According to ML-r2SCAN+rVV10, Cs2SrAt2Cl2 (I4/mmm) has an electron mass (in the ab plane) of 0.33 m_e.
At the ML-DFT-r2SCAN level, Na3AsS3 (sodium thioarsenite) (R-3c, rhombohedral) shows an electron mass (in the ab plane) of 1.80 m_e.
According to ML-DFT-r2SCAN, LuOF (lutetium oxyfluoride) (R-3m, rhombohedral) has an electron mass (in the ab plane) of 1.23 m_e.
According to ML-DFT-r2SCAN, Ca2 Mo1 O6 Zn1 (P-4m2, tetragonal) has an electron mass (in the ab plane) of 1.65 m_e.
At the ML-DFT-r2SCAN level, K2 O7 Si2 Sr2 (P-31m, trigonal) shows an electron mass (in the ab plane) of 0.47 m_e.
According to ML-r2SCAN+rVV10, Au1 Br2 Rb1 (R-3m, rhombohedral) has an electron mass (in the ab plane) of 0.77 m_e.
According to ML-DFT-r2SCAN, Hf2 Np1 O21 Ta6 (P63/mcm, hexagonal) has an electron mass (in the ab plane) of 15.4 m_e.
According to ML-r2SCAN+rVV10, B2 Br8 Hg1 K1 (R-3, rhombohedral) has an electron mass (in the ab plane) of 2.55 m_e.
According to ML-r2SCAN+rVV10, In3 Na3 Se8 Zr1 (R-3m, rhombohedral) has an electron mass (in the ab plane) of 0.33 m_e.
At the ML-r2SCAN+rVV10 level, LiBaAs (P-6m2) shows an electron mass (in the ab plane) of 0.36 m_e.
According to ML-DFT-r2SCAN, B3 Ba3 F4 Na1 O9 Sr3 (R3m, rhombohedral) has an electron mass (in the ab plane) of 0.60 m_e.
At the ML-r2SCAN+U level, Cu2VTlO6 (R3) shows an electron mass (in the ab plane) of 1.58 m_e.